These calculated values have been blurred a little, so none is exact

formula	space group	case	theory	remark	result
corundum (Al2O3)	-	nearest-neighbor Va_O–La_Al pair	approximate HSE06	-	pair binding energy for La_Al^{0} + Va_O^{2+} -> (La_Al–Va_O)^{2+} (> 0 is attractive) 2.77 eV
alpha-quartz SiO2	P3221	Hf on Si's site next to interstitial Na	approximate HSE06	the host may rearrange around Hf_Si–Na_i(-1); the host may rearrange around Na_i(-1)	pair binding energy for Fermi energy at the conduction band edge (> 0 is attractive) 1.36 eV
HfO2	Pca21	La on Hf's site next to N on O's site	approximate HSE06	-	pair binding energy for La_Hf^{-} + N_O^{-} -> (La_Hf–N_O)^{2-} (> 0 is attractive) -0.4 eV
bixbyite In2O3	Ia-3	C on O's site next to Zn on In's site	approximate HSE06	the host may rearrange around C_O(+4)	pair binding energy for C_O^{4+} + Zn_In^{-} -> (C_O–Zn_In)^{3+} (> 0 is attractive) 2.77 eV